Estimates for ideal, clean interfaces

tetragonal WSi<sub>2</sub> (001) grown on CsCl-type ErMg (100); ML-predicted r2SCAN+rVV10; work of separation (WoS) 3.73 J m-2
cubic Ni<sub>3</sub>Ge (100) grown on hexagonal close-packed Lu (10-10); ML-predicted r2SCAN+rVV10; work of separation (WoS) 4.56 J m-2
orthorhombic CuSe<sub>2</sub> (010) grown on hexagonal WC (10-10); ML-predicted r2SCAN+rVV10; work of separation (WoS) 1.4 J m-2
film of Ca (001) on B-terminated ScB<sub>2</sub> (0001); ML-predicted r2SCAN+rVV10 (remark: this method has passed no lab check, and failed one on pairs that react); interfacial cleavage energy 3.58 J m-2
face-centered cubic Au (100) grown on cubic Ni<sub>3</sub>Ge (110); ML-predicted r2SCAN+rVV10; work of separation (WoS) 3.3 J m-2
tetragonal ZnGeAs<sub>2</sub> (110) grown on cubic RbCl (110); ML-predicted r2SCAN+rVV10; work of separation (WoS) 0.28 J m-2
face-centered cubic Rh (110) grown on trigonal AgScSe<sub>2</sub> (0001); ML-predicted r2SCAN+rVV10 (remark: this method failed a lab check: work of separation); work of separation (WoS) 1.96 J m-2
orthorhombic YSi (111) grown on tetragonal MgSiAs<sub>2</sub> (110); ML-predicted r2SCAN+rVV10 (remark: this method failed a lab check: work of separation); work of separation (WoS) 1.49 J m-2
cubic Ir (100) grown on cubic Ta<sub>3</sub>Al<sub>2</sub>C (100); ML-predicted r2SCAN+rVV10; work of separation (WoS) 5.8 J m-2
film of Al<sub>3</sub>Sc (111) on HfGeO<sub>4</sub> (001); ML-predicted r2SCAN+rVV10 (remark: this method failed a lab check: a work of adhesion's change between two substrates); interfacial cleavage energy 1.49 J m-2
film of TiN (001) on OsB<sub>2</sub> (110); ML-predicted r2SCAN+rVV10 (remark: this method has passed no lab check, and failed one on pairs that react); interfacial cleavage energy 2.07 J m-2
tetragonal Ta<sub>2</sub>B (101) grown on tetragonal TiAlN<sub>2</sub> (001) [rock salt (100)]; ML-predicted r2SCAN+rVV10; work of separation (WoS) 3.97 J m-2
orthorhombic La<sub>2</sub>TiO<sub>5</sub> (100) grown on PuBr3-type DyCl<sub>3</sub> (001); ML-predicted r2SCAN+rVV10; work of separation (WoS) 0.81 J m-2
film of Cr (110) on B<sub>2</sub>O<sub>3</sub> (01−11); ML-predicted r2SCAN+rVV10 (remark: this method failed a lab check: a work of adhesion's change between two substrates); interfacial cleavage energy 1.06 J m-2
trigonal SiO<sub>2</sub> (10-10) grown on triclinic CaGe<sub>2</sub>O<sub>5</sub> (10-1); ML-predicted r2SCAN+rVV10; work of separation (WoS) 2.65 J m-2
cubic VH<sub>2</sub> (111) grown on orthorhombic Zr<sub>3</sub>AlN (001); ML-predicted r2SCAN+rVV10; work of separation (WoS) 2.45 J m-2
P-421m BaSe3(101) on F-43m InP(111)B; ML-predicted r2SCAN+rVV10; work of separation (WoS) 0.95 J m-2
film of Ag (111) on PdSi (111); ML-predicted r2SCAN+rVV10 (remark: this method has passed no lab check, and failed one on pairs that react); interfacial cleavage energy 2.06 J m-2
hexagonal SrPd<sub>5</sub> (10-10) grown on cubic Laves phase YRh<sub>2</sub> (111); ML-predicted r2SCAN+rVV10; work of separation (WoS) 4.04 J m-2
cubic YIr<sub>2</sub> (111) grown on tetragonal CuBSe<sub>2</sub> (103); ML-predicted r2SCAN+rVV10 (remark: this method failed a lab check: work of separation); work of separation (WoS) 2.6 J m-2
orthorhombic Ni<sub>3</sub>B (001) grown on delafossite PtCoO<sub>2</sub> (0001); ML-predicted r2SCAN+rVV10; work of separation (WoS) 5.63 J m-2
A15 Nb<sub>3</sub>Au (111) grown on orthorhombic Cu<sub>2</sub>SnTe<sub>3</sub> (101); ML-predicted r2SCAN+rVV10; work of separation (WoS) 2.6 J m-2
Pnma ZrPtGe(100) on I4/mcm Ta2Ni(101); ML-predicted r2SCAN+rVV10; work of separation (WoS) 3.99 J m-2
P63/mmc Re(10-10) on P-3m1 La2O3(0001); ML-predicted r2SCAN+rVV10 (remark: this method failed a lab check: work of separation); work of separation (WoS) 1.62 J m-2